HfGe2 on CdS(0001) by ML-r²SCAN => interfacial energy σ -0.8 J m-2
MgCd3O4 [P-43m], H on O's site by ML-r2SCAN with HSE06 band edges (remark: further charges may be stable) => (+1/0) CTL above the VBM 1.8 eV
CoScF6 (cobalt scandium fluoride) [R-3, rhombohedral] by ML-r²SCAN => electron effective mass 18 m₀
Zn3Mn3As2PO18 [P-1, triclinic] by ML-r²SCAN => shear elastic modulus 61 GPa
intermetallic La2RhAu [Pcca, orthorhombic], (211) face by ML-r²SCAN => workfunction 2.8 eV
amorphous Si46S9Se45 by ML-r2SCAN with HSE06's shift (remark: a learned potential made the glass; this method failed a lab check) => estimated E_g (Tauc) 2.1 eV
ErZn12 on InP(001) by ML-r²SCAN => interfacial energy σ 0.5 J m-2
SiC0.313N0.179 glass (density 2.381 g/cm³) by ML-r2SCAN+rVV10 (remark: a learned potential made the glass) => Young's modulus (Y) 147 GPa
La3PtZn3 [C2/m], (001) surface by ML-r²SCAN => workfunction 3.0 eV
CaY2O4 [Fd-3m], Ti on Y's site by ML-r2SCAN with HSE06 band edges (remark: further charges may be stable) => (0/-1) CTL above the VBM 5.3 eV
LaLuO3/Pb0.5Ba0.5ZrO3 heterojunction on a (001) Ba0.5Sr0.5Zr0.75Sn0.25O3 substrate by an ML model of a dielectric-dependent hybrid + spin-orbit coupling (remark: this method failed a lab check) => valence-band edge of the first layer above that of the second layer -0.1 eV
MnBaAs2O8 [P-1, triclinic], (110) face, from the bulk band edges by ML-r²SCAN => ionization potential (IP) 7.4 eV
CdSe0.1875S0.8125/AlAs0.8125P0.125Sb0.0625 heterojunction on a (001) InP substrate by ML-HSE06 + spin-orbit coupling (remark: this method failed a lab check) => valence-band edge of the first layer above that of the second layer -1.1 eV
BiVO4 (bismuth vanadium oxide) [Pbcm, orthorhombic] by ML-PBEsol+U => static dielectric constant ε_0 50
Au5B [P21/c] by ML-r²SCAN => plasma energy 5.2 eV
intermetallic ScMg2NbCo8 [R3m, rhombohedral] by ML-PBEsol => estimated energy band gap 0.0 eV
β-In0.5Al0.5GaO3/β-Ga2O3 heterojunction on a (−201) β-Al1.25In0.5Ga0.25O3 substrate by an ML model of a dielectric-dependent hybrid + spin-orbit coupling (remark: this method failed a lab check) => valence-band edge of the first layer above that of the second layer 0.4 eV
In7GaP8 [F-43m] by ML-TASK => estimated energy band gap 1.7 eV
InTa3N6 [Pbca] by ML-r²SCAN => bulk modulus B 227 GPa
Si26.2Mg10.7O63.1 glass by ML-r²SCAN (remark: a learned potential made the glass) => low-frequency dielectric constant 5.4
antimony-tellurium-selenium glass (13 at.% Sb, 56 at.% Te and 31 at.% Se) by ML-r2SCAN+D3 (remark: a learned potential made the glass) => estimated E_g (without band tails) 0.9 eV
amorphous Al0.7Y0.3O1.5/SiGe interface by ML-r2SCAN with hybrid band edges (remark: a learned potential made the glass; this method failed a lab check) => conduction-band edge of the insulator above that of the semiconductor 2.2 eV
P63/mmc CuScO2(10-10) on P63/mmc WSe2(0001), fit 2 by ML-r2SCAN+rVV10 with HSE06 band edges => valence-band edge of the film above that of the substrate -0.7 eV
SnMgBiLaO6 [P-1, triclinic] by ML-HSE06 => estimated energy band gap 4.4 eV